These calculated values have been blurred a little, so none is exact

{"formula": "InGaZnO4", "sg": "P2/m", "case": "magnesium-vacancy pair (Mg(Zn)–v(In)), an ordered alloy", "xc": "approximate HSE06", "remark": "the host may rearrange around Mg_Zn–v_In(0); Mg_Zn–v_In(-2) can rearrange into a lower defect; Mg_Zn–v_In can rearrange into a lower defect", "(0/2-) CTL above the VBM [eV]": 1.3}
{"formula": "HfO2", "sg": "Pca2_1", "case": "magnesium-tantalum pair (Mg(Hf)–Ta(Hf))", "xc": "approximate HSE06", "remark": "some electrons of Mg_Hf–Ta_Hf(-6) may be the host's own; Mg_Hf–Ta_Hf(-6) may not be converged; some electrons of Mg_Hf–Ta_Hf(-7) may be the host's own; Mg_Hf–Ta_Hf(-7) may not be converged", "(6-/7-) CTL above the VBM [eV]": 5.96}
{"formula": "sinoite (Si2N2O)", "case": "aluminum-vacancy pair (Al(Si)–v(O))", "xc": "approximate HSE06", "(1+/1-) CTL above the VBM [eV]": 2.3}
{"formula": "HfZrO4", "sg": "Pc", "case": "Sr on Hf's site next to Ta on Hf's site, an ordered alloy", "xc": "approximate HSE06", "remark": "the host may rearrange around Sr_Hf–Ta_Hf(+1)", "(1+/1-) CTL above the VBM [eV]": 0.06}
{"formula": "4H-SiC", "case": "boron-scandium pair (B(Si)–Sc(Si))", "xc": "approximate HSE06", "(1-/2-) CTL above the VBM [eV]": 1.47}
{"formula": "beta-Ga2O3", "sg": "C2/m", "case": "Hf on Ga's site next to a vacancy of O", "xc": "approximate HSE06", "remark": "Hf_Ga–v_O(+3) has rearranged away from the named sites", "(3+/1+) CTL above the VBM [eV]": 2.45}
{"formula": "rutile GeO2", "sg": "P4_2/mnm", "case": "arsenic-vacancy pair (As(Ge)–v(O))", "xc": "approximate HSE06", "(3+/1+) CTL above the VBM [eV]": 1.63}
{"formula": "wurtzite AlN", "sg": "P6_3mc", "case": "germanium-hafnium pair (Ge(Al)–Hf(Al))", "xc": "approximate HSE06", "(1-/2-) CTL above the VBM [eV]": 5.63}
{"formula": "diamond-cubic Ge", "case": "gallium-nitrogen pair (Ga(Ge)–N(Ge))", "xc": "approximate HSE06", "(1-/2-) CTL above the VBM [eV]": 0.63}
{"formula": "cubic Y2O3", "sg": "Ia-3", "case": "F on O's site next to Hf on Y's site", "xc": "approximate HSE06", "(1-/2-) CTL above the VBM [eV]": 5.77}
{"formula": "hafnon (HfSiO4)", "case": "phosphorus-vacancy pair (P(Si)–v(Hf))", "xc": "approximate HSE06", "remark": "the host may rearrange around P_Si–v_Hf(+2); the host may rearrange around P_Si–v_Hf(+1); P_Si–v_Hf can rearrange into a lower defect", "(2+/1+) CTL above the VBM [eV]": 0.76}
{"formula": "cubic Sc2O3", "case": "silicon-vacancy pair (Si(Sc)–v(O))", "xc": "approximate HSE06", "(2+/1+) CTL above the VBM [eV]": 3.75}
{"formula": "α-quartz SiO2", "sg": "P3_221", "case": "phosphorus-vacancy pair (P(Si)–v(O))", "xc": "approximate HSE06", "remark": "P_Si–v_O(+3) may not be converged; the host may rearrange around P_Si–v_O(+2)", "(3+/2+) CTL above the VBM [eV]": 1.21}
{"formula": "diamond cubic Si", "sg": "Fd-3m", "case": "In on Si's site next to interstitial Fe", "xc": "approximate HSE06", "(1+/0) CTL above the VBM [eV]": 0.44}
{"formula": "wurtzite GaN", "sg": "P6_3mc", "case": "carbon-oxygen pair (C(Ga)–O(N))", "xc": "approximate HSE06", "(2+/1+) CTL above the VBM [eV]": 2.11}
{"formula": "alpha-Al2O3", "sg": "R-3c", "case": "Mg on Al's site next to N on O's site", "xc": "approximate HSE06", "(0/1-) CTL above the VBM [eV]": 1.95}
{"formula": "monoclinic ZrO2", "case": "nitrogen-tantalum pair (N(O)–Ta(Zr))", "xc": "approximate HSE06", "remark": "N_O–Ta_Zr(+6) may not be converged", "(6+/5+) CTL above the VBM [eV]": 0.57}
{"formula": "C", "sg": "Fd-3m", "case": "interstitial C next to interstitial C", "xc": "approximate HSE06", "(1+/0) CTL above the VBM [eV]": 0.98}